Crystal & Space group & Case & Method & Remark & Result \\
\hline
tetragonal YAu2 & I4/mmm & Au_Y–Y_Au double antisite, charge: 0 & ML-r²SCAN & - & ΔE for site exchange of a nearby atom pair 3.37 eV \\
Ca2MgWO6 & C2/m & - & ML-r²SCAN & - & formation energy from the elements -3.00 eV/atom \\
SrCaSi & R3m & neutral Si vacancy, Si-rich & ML-r²SCAN & - & formation energy E_f 2.39 eV \\
monoclinic Co3Mo2Pt4 & C2/m & - & ML-r²SCAN & - & bare plasma frequency ω_pl 3.36 eV \\
ZrN2O7 & C2/c & - & ML-r2SCAN+rVV10 & - & predicted energy gap 3.75 eV \\
monoclinic Ge13H15BrO3 & C2/c & - & ML-r2SCAN+rVV10 & - & predicted energy gap 2.33 eV \\
orthorhombic Mn3In2Ga2B2Te12 & Pmm2 & - & ML-r2SCAN+rVV10 & - & shear elastic modulus 17.3 GPa \\
non-crystalline 89SiO2–4.7La2O3–6.3MgO (mol%) & - & - & ML-r²SCAN & a learned potential made the glass & form. energy -2.99 eV/atom \\
Li22Cu4O13 & C2/m & (001) surface, from the bulk band edges & ML-r2SCAN+rVV10 & - & IP 2.79 eV \\
P213 PdGa(110) on Pna21 CdP2(100) & - & - & ML-r2SCAN+rVV10 & this method failed a lab check & work of separation 1.34 J/m2 \\
tetragonal ZnBeO2 & I-42d & - & ML-r²SCAN & - & lattice contribution to the thermal conductivity at 300 K (directional average, single isotope per element, r2SCAN + BTE) 27.2 W m-1 K-1 \\
monoclinic Ca6H18I4N2Pb & P21/c & - & ML-r2SCAN+rVV10 & - & effective hole mass 1.34 mₑ \\
rhombohedral CuAu6In3 & R-3 & - & ML-r²SCAN & - & bare plasma frequency ω_pl 6.14 eV \\
cubic ErOs & Pm-3m & - & ML-r²SCAN & - & intrinsic resistivity at 300 K 9.2 uOhm cm \\
trigonal TbGaTe2 & P3m1 & Ga-on-Tb antisite defect (Ga_{Tb}) & ML-r2SCAN+rVV10 with HSE06 band edges & further charges may be stable; 4f levels left out & (0/-) level relative to the valence band maximum 0.29 eV \\
orthorhombic Hg2SrSe3 & Imm2 & - & ML-r2SCAN+rVV10 & without LO-TO splitting & highest-frequency Γ mode without LO–TO splitting 193 cm⁻¹ \\
Sr2Mg3Ni4Rh & P-1 & - & ML-r²SCAN & - & bare plasma frequency ω_pl 2.77 eV \\
monoclinic CaSmGa3O7 & Cc & - & ML-r2SCANh & - & formation energy from the elements -2.68 eV/atom \\
orthorhombic Cd3H4 & Cmmm & - & ML-r²SCAN & - & predicted energy gap 0.00 eV \\
rhombohedral Sr6Ni5O15 & R32 & - & ML-r2SCAN+U & - & predicted energy gap 1.31 eV \\
orthorhombic LiY4AuO8 & Cmmm & - & ML-r²SCAN & - & CBM effective mass 1.23 mₑ \\
amorphous Te21Si79 & - & - & ML-r2SCAN+D3 & a learned potential made the glass & predicted bandgap energy with band tails omitted 1.46 eV \\
orthorhombic Sr2PtAg2 & Cmcm & - & ML-r²SCAN & - & shear elastic modulus 20.1 GPa \\
amorphous Mo80Te20 oxynitride with 17% N & - & - & ML-r2SCAN+rVV10 & a learned potential made the glass & energy of formation from the elements -1.92 eV/atom \\
orthorhombic Ca2PtO3(0 1 0) surface & Immm & from the bulk band edges & ML-r²SCAN & - & IP 3.55 eV \\
triclinic C16H13BrN2O4S & P-1 & - & ML-r2SCAN+rVV10 & - & CBM effective mass 8.8 mₑ \\
amorphous Si66Al27Hf7 oxynitride with 18% N & - & - & ML-r2SCAN+rVV10 & a learned potential made the glass & energy of formation from the elements -2.67 eV/atom \\
non-crystalline Ga8Si14Se62S16 & - & - & an ML model of a learned potential & - & specific mass 3.43 g/cm3 \\
AgAlSe2 & Pna21 & Ag vacancy & ML-r2SCAN with HSE06 band edges & further charges may be stable & (0/-) level relative to the valence band maximum 0.19 eV \\
monoclinic C12H6KCl4O2S & P21/m & - & ML-r2SCAN+rVV10 & - & CBM effective mass 4.6 mₑ \\
orthorhombic CuWO4 (copper tungstate) & Ama2 & - & ML-r2SCANh & - & formation energy from the elements -1.73 eV/atom \\
monoclinic Ta5V7O30 & P2 & - & ML-r²SCAN & - & optical dielectric constant calculated with r2SCAN 4.54 \\